Estimates, from a fitted model

For each compound: ML-estimated Debye temperature [K]; ML-estimated temperature of fusion [kelvins]; ML-estimated formation enthalpy [eV per atom]
Ta₀.₀₄Hf₀.₉₆ 225 2297 -0.05
RbCeP₂S₆ 216 1177 -1.23
orthorhombic CrAg₂SnS₄ (I222) 198 1100 -0.50
Ge₁.₅₈Pd₀.₆Pt₀.₄Se₀.₃₉ 263 1032 -0.40
Pd4Sb7.78Si4.22 236 954 -0.31
WSi 491 2453 -0.24
LaPt₁.₉Si₀.₁ 224 2083 -1.06
BaTa6 196 2208 0.09